Surrogate-model predictions

[ML-r²SCAN+rVV10] trigonal NiTe2(0001)/trigonal Ho2O2Se(01-11) (remark: this method failed a lab check: work of separation): work of interfacial separation = 0.4 J/m^2
[ML-r²SCAN+rVV10] hexagonal GaS(0001)/rhombohedral KHoS2(10-11): work of interfacial separation = 0.2 J/m^2
[ML-r²SCAN+rVV10] cubic Ag(100)/tetragonal Gd2BiO2(103): work of interfacial separation = 1.2 J/m^2
[ML-r²SCAN+rVV10] hexagonal AlB2(10-12)/tetragonal TiAl3(001): work of interfacial separation = 3.5 J/m^2
[ML-r²SCAN+rVV10] cubic Bi2Ru2O7(111)/hexagonal CaAgAs(10-10) (remark: this method failed a lab check: work of separation): work of interfacial separation = 1.8 J/m^2
[ML-r²SCAN+rVV10] P63/mmc CuS(0001) on P-1 Te3SeO8(001) (remark: this method failed a lab check: work of separation): work of interfacial separation = 0.5 J/m^2
[ML-r²SCAN+rVV10] cubic CoAl(110)/orthorhombic ZrSi2(021): work of interfacial separation = 3.3 J/m^2
[ML-r²SCAN+rVV10] hexagonal Ru(10-11)/tetragonal La2BiO2(101): work of interfacial separation = 2.4 J/m^2
[ML-r²SCAN+rVV10] cubic Nb3Al2C(110)/cubic Pt(110): work of interfacial separation = 5.5 J/m^2
[ML-r²SCAN+rVV10] cubic Co2MnSi(111)/hexagonal ThNi2(0001): work of interfacial separation = 5.1 J/m^2
[ML-r²SCAN+rVV10] interface between Nb(110) and α-MoB-type WB(110) (remark: this method has passed no lab check, and failed one on pairs that react): work of separation (WoS) = 4.8 J/m^2
[ML-r²SCAN+rVV10] P-43m Cu3NbS4(110) on P63/mmc Li3P(10-10): work of interfacial separation = 1.1 J/m^2